Approximate values: calculated results with some random noise added.

Q: What is the approximate DFT-HSE06 migration barrier for 3D diffusion for phosphorus interstitial migration in gallium antimonide GaSb (q=-1) (remark: The final single points moved r2SCAN's barrier by +0.25 eV, so it depends on the k-points, or on which electronic state a run finds)? A: 0.88 eV.
Modelling tantalum interstitial migration in rhombohedral YOF (q=+2, unpaired electrons: 1) (remark: In r2SCAN the search met a form with two or more host atoms on other elements' sites, 2.2 eV under the path's top) with approximate DFT-HSE06, one finds that the migration barrier within the (0 0 1) plane is 4.06 eV.
According to approximate DFT-r2SCAN, the migration barrier for 3D diffusion for nitrogen interstitial migration in wurtzite BeO (q=-3) equals 2.5 eV.
Within the approximate DFT-HSE06 approximation, the migration barrier within the (0 0 1) plane for tin interstitial migration in rutile GeO2 (q=+2) (remark: r2SCAN's barrier changed by -0.31 eV from the smaller supercell to the larger, so it may not be converged in the cell's size; In r2SCAN, at the highest saddle, a mostly filled level lies 0.25 eV above the host's conduction edge, so with that method's gap the defect may not hold this charge there) takes the value 3.0 eV.
The predicted migration barrier for 3D diffusion for antimony interstitial migration in bixbyite Sc2O3 (q=+5) (remark: r2SCAN's barrier changed by +0.54 eV from the smaller supercell to the larger, so it may not be converged in the cell's size), using approximate DFT-r2SCAN, is about 3.22 eV.
According to approximate DFT-r2SCAN, the migration energy (Em) parallel to [0 0 1] for migration of the S_N–V_N pair in orthorhombic Si2N2O (q=+2) (remark: At the highest saddle the closed shell isn't the lowest electronic state) equals about 4.44 eV.
The value we adopt for the approximate DFT-HSE06 migration barrier within the (0 1 0) plane of zirconium interstitial migration in polar orthorhombic HfO2 (q=+2, unpaired electrons: 2) (remark: The search reached its limit of time before it had tried every likely hop, so a lower path is likelier than usual; r2SCAN's barrier changed by +0.51 eV from the smaller supercell to the larger, so it may not be converged in the cell's size; If the spin changes on the way, to 0 unpaired electrons, the barrier in r2SCAN could be as low as 2.00 eV; If the spin changes on the way, to 0 unpaired electrons, the barrier in HSE06 could be as low as 2.05 eV) is 2.8 eV.
